Estimates, from a fitted model

# ML-estimated band gap [eV]; ML-estimated formation enthalpy [eV/atom]; ML-estimated room-temperature thermal conductivity [W/m·K]; ML-estimated Debye temperature [kelvins]
Ba₂ZnCu₂(SeO)₂ 2.17, -1.65, 1.51, 252
NaCr₂FeO₈ 1.54, -1.76, 3.02, 376
Cd₀.₁₁In₀.₈₉Sb₀.₈O₀.₂ 0.34, -0.34, 1.68, 183
P₄Ir 0.50, -0.64, 25.9, 483
AlSbCSe₂ 1.67, -0.23, 2.10, 204
SrYGaO₄ (No. 139) 5.06, -3.18, 3.29, 502
BaIrCuS₃ 1.06, -1.07, 1.01, 238
SrPd(BrO₃)₄ 2.23, -0.46, 1.55, 232